ML-r²SCAN+U+rVV10 gives the (001) surface of ZnMo2O4 (Imma) an ionization potential of 4.58 eV.
ML-DFT-r2SCAN gives the (20-1) surface plane of Mn3WN4 (Pm) an ionization potential of 3.87 eV.
ML-r²SCAN+rVV10 predicts that the (011) surface plane of V6Sn3TeW3O26 (Cmcm) has an ionization potential of 5.90 eV.
ML-r²SCAN+rVV10 predicts that the (010) surface plane of Nb2Se2N3F15 (Pmna) has an ionization potential of 9.12 eV.
ML-r²SCAN+rVV10 gives the (100) surface of RuS2 (Pa-3) an ionization potential of 5.16 eV.
ML-DFT-r2SCAN predicts that the (110) surface plane of Al2SiTe (I-42d) has an ionization potential of 5.12 eV.
ML-r²SCAN+rVV10 predicts that the (010) surface plane of K7Nd3ThInBr21 (P-1) (remark: 4f levels left out) has an ionization potential of 5.48 eV.
ML-DFT-r2SCAN gives the (100) surface of Ca2Ge3O8 (C2/m) an ionization potential of 3.43 eV.
ML-r²SCAN+rVV10 gives the (20-1) surface plane of CaP (calcium monophosphide) (C2/m) an ionization potential of 2.48 eV.
ML-DFT-r2SCAN predicts that the (001) surface of Si16BC14N (Pmm2) has an ionization potential of 5.03 eV.
ML-r²SCAN+rVV10 predicts that the (10-1) surface plane of Cu2Hg2CdBe3Sb2Te10 (C2) has an ionization potential of 5.00 eV.
ML-DFT-r2SCAN gives the (10-11) surface of Zn2HfGeO6 (R3) an ionization potential of 6.73 eV.
ML-r²SCAN+rVV10 predicts that the (11-20) surface plane of CsPbYBr6 (P312) has an ionization potential of 6.79 eV.
ML-DFT-r2SCAN gives the (01-18) surface of Mg3NiO4 (R-3m) an ionization potential of 4.58 eV.
ML-r²SCAN+rVV10 predicts that the (01-15) surface of Na2Pb2S3 (R-3m) has an ionization potential of 4.27 eV.
ML-r²SCAN+rVV10 gives the (201) surface plane of ordered Hg0.5Cd0.5S (Pnma) an ionization potential of 5.89 eV.
ML-r²SCAN+rVV10 gives the (131) surface of C17H19N (P-1) an ionization potential of 5.18 eV.
ML-r²SCAN+rVV10 gives the (201) surface plane of TeO2 (tellurium(IV) oxide) (P42/mbc) an ionization potential of 6.55 eV.
ML-DFT-r2SCAN gives the (001) surface plane of Li6B4O9 (P21/c) an ionization potential of 6.05 eV.
ML-DFT-r2SCAN predicts that the (10-14) surface of BaGe(AlO3)2 (R-3) has an ionization potential of 6.26 eV.
ML-DFT-r2SCAN gives the (110) surface of MgCa(CN2)2 (I212121) an ionization potential of 5.53 eV.
ML-DFT-r2SCAN gives the (100) surface plane of Rb2SiTe2Se (C2/m) an ionization potential of 4.36 eV.
ML-DFT-r2SCAN gives the (110) surface plane of RbLuPt3O8 (Pna21) an ionization potential of 4.36 eV.
ML-DFT-r2SCAN predicts that the (100) surface plane of RhGeTe (P21) has an ionization potential of 5.14 eV.